Surrogate-model predictions

monoclinic HfO2 (space group P21/c), K on Hf's site next to W on Hf's site
functional: ML-estimated DFT-HSE06
remark: shallow levels aren't counted
double acceptor level (-1/-2) below E_c: 2.07 eV

monoclinic ZrO2, Al–Co complex (Al_Zr–Co_i)
functional: ML-DFT-HSE06
pair binding energy for neutral pair from neutral constituents (positive if bound): 3.92 eV

GaN (space group P63mc), W migration by the vacancy mechanism, wurtzite, on Ga's site, paired with a vacancy of Ga, charge 0
functional: surrogate DFT-r2SCAN
migration barrier: 2.92 eV

SiO2 (space group No. 154), N_i diffusion, α-quartz, q = +1
functional: ML-DFT-r2SCAN
migration barrier: 1.38 eV

theta-Al2O3, Cu–H complex (Cu_i–H_i)
functional: ML-predicted DFT-HSE06
remark: shallow levels aren't counted
triple donor level (+3/+2) above E_v: 1.47 eV

ZrSiO4 (space group I41/amd), As migration by the interstitial mechanism, zircon-type, charge 0
functional: estimated DFT-r2SCAN
migration barrier: 0.47 eV

zinc-blende ZnS (space group F-43m), potassium at the zinc position neighboring hafnium at the zinc position
functional: ML-DFT-HSE06
remark: shallow levels aren't counted
donor level (+1/0) below E_c: 0.46 eV

bixbyite In2O3 (space group No. 206), Al–Se complex (Al_In–Se_O)
functional: estimated DFT-HSE06
pair binding energy for neutral pair from neutral constituents (positive if bound): 0.38 eV

zinc-blende ZnSe (space group No. 216), Mn–Ni complex (Mn_Zn–Ni_i)
functional: estimated DFT-HSE06
remark: shallow levels aren't counted
acceptor level (0/-1) above E_v: 1.88 eV

ordered Hf0.5Zr0.5O2 (space group No. 7), Ca–La complex (Ca_Zr–La_Zr), atomically ordered alloy
functional: ML-DFT-HSE06
pair binding energy for (Ca_Zr-La_Zr) (q = 0) formed from Ca_Zr (q = 0) + La_Zr (q = 0) (positive if bound): 0.62 eV

C (space group No. 227), Ag_i diffusion, diamond-cubic, q = 0
functional: ML-predicted DFT-r2SCAN
migration barrier: 1.92 eV

Si (space group No. 227), Ga_i diffusion, diamond-cubic, q = -1
functional: ML-estimated DFT-r2SCAN
migration barrier: 0.83 eV

GaAs (space group No. 216), C_i diffusion, zinc-blende, q = +2
functional: ML-DFT-r2SCAN
migration barrier: 0.98 eV

LiTaO3 (space group R3c), Sn migration by the interstitial mechanism, rhombohedral, charge +4
functional: ML-estimated DFT-r2SCAN
migration barrier: 3.03 eV

anatase TiO2, Lu–Zn complex (Lu_Ti–Zn_Ti)
functional: ML-estimated DFT-HSE06
remark: shallow levels aren't counted
donor level (+1/0) above E_v: 0.86 eV

Si2N2O (space group Cmc21), P on Si's site next to Sc on Si's site
functional: estimated DFT-HSE06
pair binding energy for (P_Si-Sc_Si) (q = -2) formed from P_Si (q = -1) + Sc_Si (q = -1) (positive if bound): -0.06 eV